an ML model of a learned potential predicts that amorphous Ti53Si37Mn10 oxynitride with 12% N has a ρ of 3.46 g/cm³.
ML-HSEsol gives tetragonal CuTl3Sb2Te2 (space group P-4m2, No. 115) an E_form of -0.10 eV atom⁻¹.
ML-r²SCAN gives cubic Yb2O3 (ytterbium oxide) (space group Ia-3, No. 206) an average linear thermal expansion coefficient at room temperature of 7.2 10⁻⁶/K.
ML-r2SCAN on a learned potential's paths gives In diffusing interstitially in orthorhombic Sc5In6 (space group Cmmm, No. 65) (path: the easiest) a diffusion energy barrier of 0.39 eV.
ML-PBEsol+SOC predicts that WCrAl2 (space group P4mm) has a resistivity ρ at 300 K of 24.9 μΩ-cm.
ML-r2SCAN+U predicts that CuMnO4 (space group P21/c) has a bare plasma frequency ωpl of 0.78 eV.
ML-r2SCAN+rVV10 with HSE06 band edges predicts that a Fe (110)/YAlO3 (100) (orthorhombic perovskite type) stack has an Ec − EF at the interface of 3.04 eV.
ML-HSE predicts that rhombohedral Mn3NbBi6Rh6Au3 (space group R-3m, No. 166) has an estimated energy band gap of 0.00 eV.
ML-r2SCAN+U and HSE06 gives Be15Cr2O18 (space group P21/m) a static dielectric constant ε0 of 7.5.
ML-r2SCAN+rVV10 gives monoclinic RbVSe2 (space group P21/c, No. 14) an isotopically pure average lattice thermal conductivity at room temperature (r2SCAN, BTE) of 0.80 W/m-K.
ML-r2SCAN+rVV10 predicts that a-Ga0.37In0.34Sn0.29O1.645 (remark: a learned potential made the glass) has a ρ of 6.29 g/cm³.
ML-r2SCAN+rVV10 predicts that a CoAl (110)/Ga2O3 (010) (β-gallia structure) stack (remark: this method failed a lab check) has an interfacial cleavage energy of 2.30 J m-2.
ML-r2SCAN with hybrid band edges predicts that the a-Zr0.9In0.1O1.95/GaN heterojunction (remark: a learned potential made the glass; this method failed a lab check) has a CBO (barrier for electrons) of 0.99 eV.
ML-HSE06+SOC predicts that CdSe0.1875Te0.8125/Cd0.875Mg0.125Se0.1875Te0.8125 on Hg0.625Mg0.375Te(001) (remark: this method failed a lab check) has a conduction band offset of Cd0.875Mg0.125Se0.1875Te0.8125 with respect to CdSe0.1875Te0.8125 of 0.12 eV.
ML-r²SCAN predicts that a monoclinic Ag3YCd2O6(001) slab (space group C2/m, No. 12) has an E_vac − EF of 5.05 eV.
ML-r²SCAN gives the CaAl2/Ge (110) interface a specific interface energy γi of 0.11 J m-2.